Estimates for ideal, clean interfaces

Crystal, Method, Remark, Result
rhombohedral PdCoO₂(0001)/orthorhombic As₂O₅(101), estimated r2SCAN+rVV10, this method failed a lab check: work of separation, work per unit area to separate the interface into two free surfaces 2.4 J/m2
tetragonal Ti₅Si₄(001)/cubic ThP(100), estimated r2SCAN+rVV10, -, work per unit area to separate the interface into two free surfaces 1.9 J/m2
cubic AuZn(110)/InSe(0001) (P-6m2), estimated r2SCAN+rVV10, this method failed a lab check: work of separation, work per unit area to separate the interface into two free surfaces 0.4 J/m2
cubic SrMg(111)/cubic Al(100), estimated r2SCAN+rVV10, -, work per unit area to separate the interface into two free surfaces 1.7 J/m2
cubic Al(111)/orthorhombic Zn₂PN₃(100), estimated r2SCAN+rVV10, this method failed a lab check: work of separation, work per unit area to separate the interface into two free surfaces 1.7 J/m2
orthorhombic SrRuO₃(010)/tetragonal SnO(001), estimated r2SCAN+rVV10, this method failed a lab check: work of separation, work per unit area to separate the interface into two free surfaces 1.2 J/m2
cubic Pt(111)/cubic RhSi(111), estimated r2SCAN+rVV10, -, work per unit area to separate the interface into two free surfaces 3.9 J/m2
cubic ZrIr₃(111)/rhombohedral La₄Ti₃O₁₂(0001), estimated r2SCAN+rVV10, this method failed a lab check: work of separation, work per unit area to separate the interface into two free surfaces 1.7 J/m2
cubic YH₂(110)/hexagonal LiO(10-12), estimated r2SCAN+rVV10, this method failed a lab check: work of separation, work per unit area to separate the interface into two free surfaces 4.6 J/m2
cubic K₂SnCl₆(110)/orthorhombic BaZnF₄(010), estimated r2SCAN+rVV10, -, work per unit area to separate the interface into two free surfaces 0.2 J/m2
Rh(111) on N-terminated tungsten carbide-structured TaN(0001), estimated r2SCAN+rVV10, "this method has passed no lab check, and failed one on pairs that react", reversible work per unit area to separate the interface into two free surfaces 3.1 J/m2
cubic Cu(111)/hexagonal WB₂(0001), estimated r2SCAN+rVV10, -, work per unit area to separate the interface into two free surfaces 4.2 J/m2
Pnma Pt2Ge3(100) on P63/mmc PtSb(10-10), estimated r2SCAN+rVV10, -, work per unit area to separate the interface into two free surfaces 1.6 J/m2
orthorhombic NiB(111)/cubic YP(100), estimated r2SCAN+rVV10, -, work per unit area to separate the interface into two free surfaces 1.7 J/m2
orthorhombic Nb₅B₆(010)/cubic Ag(100), estimated r2SCAN+rVV10, -, work per unit area to separate the interface into two free surfaces 2.8 J/m2
tetragonal Ni₃P(100)/tetragonal Ca₄As₂O(001), estimated r2SCAN+rVV10, this method failed a lab check: work of separation, work per unit area to separate the interface into two free surfaces 1.8 J/m2
orthorhombic ZrSi₂(021)/cubic YMg(110), estimated r2SCAN+rVV10, -, work per unit area to separate the interface into two free surfaces 3 J/m2
tetragonal YSi₂(001)/tetragonal Bi₂O₂Te(103), estimated r2SCAN+rVV10, this method failed a lab check: work of separation, work per unit area to separate the interface into two free surfaces 1.1 J/m2
hexagonal Zr₅Ge₃(0001)/cubic Al(111), estimated r2SCAN+rVV10, -, work per unit area to separate the interface into two free surfaces 2.7 J/m2
TiSi₂(010) (Fddd)/trigonal Ge₂Sb₂Te₅(0001), estimated r2SCAN+rVV10, this method failed a lab check: work of separation, work per unit area to separate the interface into two free surfaces 1.1 J/m2
Pnma Sb2S3(101) on P4/nmm BiOCl(001), estimated r2SCAN+rVV10, -, work per unit area to separate the interface into two free surfaces 0.2 J/m2
Pm-3m ScPd3(111) on Pm-3m ScAl3(111), estimated r2SCAN+rVV10, -, work per unit area to separate the interface into two free surfaces 3.7 J/m2
Ca(001) on C-terminated WC(0001), estimated r2SCAN+rVV10, "this method has passed no lab check, and failed one on pairs that react", reversible work per unit area to separate the interface into two free surfaces 3.6 J/m2
HfO₂(011) (Pbca)/trigonal CaZn₂As₂(0001), estimated r2SCAN+rVV10, -, work per unit area to separate the interface into two free surfaces 0.9 J/m2
tetragonal V₃S(110)/cubic Sr₃BiN(110), estimated r2SCAN+rVV10, this method failed a lab check: work of separation, work per unit area to separate the interface into two free surfaces 1.2 J/m2
cubic MgAl₂O₄(110)/rhombohedral NaHoS₂(10-14), estimated r2SCAN+rVV10, -, work per unit area to separate the interface into two free surfaces 1 J/m2
cubic TmAu(100)/monoclinic Sr₂Ru₃O₁₀(10-1), estimated r2SCAN+rVV10, -, work per unit area to separate the interface into two free surfaces 5.2 J/m2
hexagonal Pt₂Ge(11-21)/tetragonal CsAgO(101), estimated r2SCAN+rVV10, this method failed a lab check: work of separation, work per unit area to separate the interface into two free surfaces 0.9 J/m2
Pnma ScAlO3(100) on I-42d SiO2(001), estimated r2SCAN+rVV10, -, work per unit area to separate the interface into two free surfaces 2.6 J/m2
P4/mmm TiAl(101) on R-3m Ca2PI(0001), estimated r2SCAN+rVV10, this method failed a lab check: work of separation, work per unit area to separate the interface into two free surfaces 0.4 J/m2
tetragonal YB₄(100)/rhombohedral NaYS₂(0001), estimated r2SCAN+rVV10, this method failed a lab check: work of separation, work per unit area to separate the interface into two free surfaces 1.2 J/m2
Ag(001) on MgB-terminated MgB₂(10−14), estimated r2SCAN+rVV10, "this method has passed no lab check, and failed one on pairs that react", reversible work per unit area to separate the interface into two free surfaces 2 J/m2